ML estimates for known or invented materials:

With ML-HSE06, we obtain for Si vacancy in HfSi2PbO8 (Cmcm) (remark: further charges may be stable) a (+1/0) thermodynamic transition level above the valence band edge of 1.5 eV.
Calculations on the In0.125Al0.875As/In0.625Al0.375As0.125P0.875 heterojunction, pseudomorphic on GaAs(001) with ML-HSE06 + spin-orbit coupling (remark: this method failed a lab check) yield a band offset CBM(In0.625Al0.375As0.125P0.875) − CBM(In0.125Al0.875As) of 0.1 eV.
Calculations on F migration by the vacancy mechanism in CsCa3Hg2F11 (P4/nbm) (charge: -1, path: the easiest) with ML-HSE06 on a learned potential's paths yield a migration barrier of 0.3 eV.
Calculations on the dititanium nitride (101) (anti-rutile type)–niobium(110) interface with ML-r2SCAN+rVV10 (remark: this method failed a lab check) yield a reversible work per unit area to separate the interface into two free surfaces of 3.6 J/m².
With ML-r2SCAN with HSE06 band edges, we obtain for TaPt3 on Si(001), with segregated Au (remark: this method failed a lab check) a barrier height Φ_Bn of 0.7 eV.
With ML-r2SCAN, we obtain for LiDyO2 (P2_1/c, no. 14) (remark: 4f levels left out) a predicted bandgap energy of 4.7 eV.
With ML-r2SCAN, we obtain for Mn at infinite dilution in Ti (titanium) (P6_3/mmc, no. 194) an enthalpy of solution from the pure element of 0.1 eV.
With ML-r2SCAN+U, we obtain for WVO4 (P2/c, no. 13) a bulk modulus B of 212 GPa.